compound  symmetry  system  theory  remark  result
CaCu2S2  P-3m1  F_S defect, in the growth that favours it most  ML-r2SCAN with HSE06 band edges  further charges may be stable  formation energy ΔEf with the Fermi level at the center of the bandgap 2.25 eV
CdBe2Se3  Fdd2  In_Cd defect, in the growth that favours it most  ML-r2SCAN with HSE06 band edges  further charges may be stable  formation energy ΔEf with the Fermi level at the center of the bandgap 0.39 eV
NaAgSc2Se4  R-3m  H_i defect, in the growth that favours it most  ML-r2SCAN with HSE06 band edges  further charges may be stable  formation energy ΔEf with the Fermi level at the center of the bandgap 1.95 eV
AgAuAl2S4  I-42m  Vac_Au defect, in the growth that favours it most  ML-r2SCAN with HSE06 band edges  further charges may be stable  formation energy ΔEf with the Fermi level at the center of the bandgap -0.34 eV
Ag2ZnBi2O5  Cm  I_O defect, in the growth that favours it most  ML-r2SCAN with HSE06 band edges  further charges may be stable  formation energy ΔEf with the Fermi level at the center of the bandgap 2.24 eV
TlFeGa2S4  I-4  Fe_Tl defect, in the growth that favours it most  ML-r2SCAN with HSE06 band edges  further charges may be stable  formation energy ΔEf with the Fermi level at the center of the bandgap 0.73 eV
ScNbO4  P2/c  W_Nb defect  an ML model of the study of a defect (r2SCAN, against HSE06's band edges)  further charges may be stable  ΔEf of the defect at midgap under optimal growth conditions for its formation -1.52 eV
ReTe2  P-1  H_i defect  an ML model of the study of a defect (r2SCAN+rVV10, against HSE06's band edges)  further charges may be stable  ΔEf of the defect at midgap under optimal growth conditions for its formation 1.48 eV
Cu6TaNbSe8  F-43m  W_Nb defect, in the growth that favours it most  ML-r2SCAN with HSE06 band edges  further charges may be stable  formation energy ΔEf with the Fermi level at the center of the bandgap 0.25 eV
La2Zr2O7 pyrochlore  -  Er_La defect, in the growth that favours it most  ML-r2SCAN with HSE06 band edges  further charges may be stable  formation energy ΔEf with the Fermi level at the center of the bandgap 0.24 eV
InSbSe3  Pnma  O_Sb defect, in the growth that favours it most  ML-r2SCAN+rVV10 with HSE06 band edges  further charges may be stable  formation energy ΔEf with the Fermi level at the center of the bandgap 1.58 eV
Li7Te10  R32  N_Te defect  an ML model of the study of a defect (r2SCAN+rVV10, against HSE06's band edges)  further charges may be stable  ΔEf of the defect at midgap under optimal growth conditions for its formation 3.28 eV
Rb2CeCu2Se4  C2/m  Vac_Cu defect, in the growth that favours it most  ML-r2SCAN+rVV10 with HSE06 band edges  further charges may be stable  formation energy ΔEf with the Fermi level at the center of the bandgap 0.12 eV
AgScZnSnO4  I-4  Vac_Zn defect, in the growth that favours it most  ML-r2SCAN+rVV10 with HSE06 band edges  further charges may be stable  formation energy ΔEf with the Fermi level at the center of the bandgap 1.53 eV
BaAl2O(BO3)2  R32  La on Ba's site, in the growth that favours it most  ML-r2SCAN with HSE06 band edges  further charges may be stable  formation energy ΔEf with the Fermi level at the center of the bandgap 0.09 eV
Sr3Ga4S9  P-1  interstitial H  an ML model of the study of a defect (r2SCAN, against HSE06's band edges)  further charges may be stable  ΔEf of the defect at midgap under optimal growth conditions for its formation 1.37 eV